At the ML-r2SCAN meta-GGA level, La4Ag2WGa [R-3m, #166] shows a shear modulus G of 18.6 GPa. According to ML-r²SCAN+rVV10, CuSn7Te22Se3 [I-4, #82] has a shear modulus G of 12.7 GPa.